Estimates, from a fitted model

Table. ML-estimated energy gap [electron volts].
Fe1.91Co0.09O3, 2.1
CdErOP (P4/nmm), 1.9
ZnSiSb2, 1.2
Al4Cs4Si19, 1.2
Ba2BrO7P, 5.1
H19Hg7N4Na19Se19Sn4, 1.9
NaSbSe3Sn, 1.4
S4SnZn3, 2.1
AlCaEu2P3, 0.8
Gd3.57Sc0.43S6, 2.1
Ba0.02Ca1.98Si, 1.4
ZnSi0.7Sn0.3As2, 1.5
Eu2Se0.6S0.4O2, 1.8
Nd0.96La0.04N, 1.3
Ni6Ge6H12O24 (R-3), 4.1
Bi2S2Sb, 0.59
Eu0.005O4Sc0.995V, 3.5
Se0.6Te0.4O2 (P41212), 3.7
AgCrPbS3, 0.9
Ca3SbP, 1.3
PrRbS4, 2.4
GeKSb, 0.67
BaS2Zn, 3.4
Cu2O4Ti, 2.0
Li3Ga0.06Bi0.94, 0.67
K0.25Na0.75Cu3S2, 1.4
CsZr0.66W1.34O6, 3.6
ZrSe1.9Te0.1, 0.9
Na2Ga2GeSe6, 2.6
CsBi(Te2O5)2 (P42/nbc), 3.2
CsZn0.1Ge0.9Br3, 2.4
I12LaP3, 2.3